According to ML-HSE06 hybrid DFT, Zn2V3O8 (#12) has an ε_inf of 5.1.

At the ML-HSE06 hybrid DFT level, sodium-site magnesium (Mg_Na) in K6Na3InSb4 (#194) (remark: further charges may be stable) shows a (+1/0) thermodynamic transition level above the valence band edge of 1.3 eV.

According to ML-r2SCAN meta-GGA, In on AlSb(001) has a γ_int of 0.3 J m-2.

At the ML-r2SCAN+rVV10 level, Zn5Te4S (#33) (remark: without LO-TO splitting) shows a highest-frequency Γ mode without LO–TO splitting of 297 cm⁻¹.